According to ML-r2SCAN+U, Bi2CoPdO6 [P2_1/c, #14] has a m_e*[001] of 1.41 m₀.
At the ML-DFT-r2SCAN level, InSbTe [P2_1/m, #11] shows a m_e*[001] of 0.29 m₀.
At the ML-DFT-r2SCAN level, BaZrNb2O8 [C2/m, #12] shows a m_e*[001] of 2.42 m₀.
At the ML-DFT-r2SCAN level, CaZn3Se4 [I-42m, #121] shows a m_e*[001] of 0.186 m₀.
According to ML-r2SCAN+rVV10, lanthanum sesquitelluride [R-3c, #167] has a m_e*[001] of 1.46 m₀.
According to ML-DFT-r2SCAN, Al7GaPt4Pb2O22 [P6_3mc, #186] has a m_e*[001] of 3.6 m₀.
According to ML-DFT-r2SCAN, K2CaCr2O8·2H2O [P-1, #2] has a m_e*[001] of 7.8 m₀.
At the ML-r2SCAN+U level, Ni2AlO2(BO3) [Pbam, #55] shows a m_e*[001] of 8.0 m₀.
According to ML-r2SCAN+U, MgGaVO4 [Imma, #74] has a m_e*[001] of 6.8 m₀.
At the ML-r2SCAN+rVV10 level, ZnBe2Se3 [P3_1, #144] shows a m_e*[001] of 0.54 m₀.
At the ML-DFT-r2SCAN level, NaLi2Mg2F7 [I4/mmm, #139] shows a m_e*[001] of 0.66 m₀.
According to ML-DFT-r2SCAN, LiCdP [Pnma, #62] has a m_e*[001] of 0.213 m₀.